Approximate values: calculated results with some random noise added.

Within the approximate DFT-HSE06 approximation, the maximum E_saddle among steps that move the dopant for In-vacancy-assisted migration of In-site Ti in bixbyite indium oxide (Ia3̄, cubic, q=-2) (remark: The lowest form's or the saddle's largest moves, in the smaller cell and then in HSE06, add up to over 0.8 Å, so HSE06's value is less sure) takes the value 2.7 eV.
What does approximate r2SCAN+rVV10 give for the work of separation per unit area of cubic Cu(111) grown on trigonal Ta₂N(0001)? 4.3 J/m^2.
Approximate DFT-r2SCAN puts the energy barrier for three-dimensional migration for Ge migration by the interstitial mechanism in InP (F-43m, zinc-blende, charge +2) at 1.31 eV.
Going by approximate DFT-r2SCAN, the lowest total energy found for defects 4.81 Å apart minus that of the nearest pair in the -1 charge state for a pair made of a W-site vacancy and P at the Se position in 2H-tungsten diselenide (remark: P_Se–v_W can rearrange into a lower defect) should be about 0.40 eV.
The approximate DFT-r2SCAN prediction for the trap level Et − Ev (3−/4−) of a pair made of a Be-site vacancy and a Be-site vacancy in wurtzite beryllium oxide (remark: v_Be–v_Be(-3) may not be converged; v_Be–v_Be(-4) may not be converged; v_Be–v_Be can rearrange into a lower defect) is about 3.8 eV.
Note on a Mo₃Si/Si(110) stack, with interfacial B (remark: this method failed its lab check): p-SBH with approximate r2SCAN with HSE06 band edges is 0.59 eV.
With exchange and correlation described by approximate DFT-r2SCAN, the migration barrier height along [1 0 0] for C diffusing interstitially in orthorhombic nickel monosilicide (Pnma, orthorhombic) is about 0.7 eV.
In the approximate DFT-r2SCAN description of Al-vacancy-assisted migration of Al-site Ga in θ-alumina (C2/m, monoclinic, q=-3), the maximum E_saddle among steps that move the dopant is about 2.7 eV.
This section concerns C on Si's site next to S on O's site in alpha-quartz SiO2 (P3221) (remark: C_Si–S_O(-2) can rearrange into a lower defect; some electrons of C_Si–S_O(-2) may be the host's own; C_Si–S_O can rearrange into a lower defect; the host may rearrange around C_Si–S_O(-2)), whose trap level Et − Ev (−/2−) in approximate DFT-r2SCAN is 6.2 eV.
Estimated conduction band step from the substrate to the film for the rhombohedral InGaZnO₄(112̄0)/hexagonal BN(0001) interface (approximate r2SCAN+rVV10 with HSE06 band edges): -2.5 eV.
For a pair made of Ge at the Si position and C at the Si position in quartz (silica) (P3₂21, trigonal) (remark: the host may rearrange around C_Si–Ge_Si(-2)), the metastable trap depth Ec − Et (−/2−) at the approximate DFT-HSE06 level of theory is 1.23 eV.
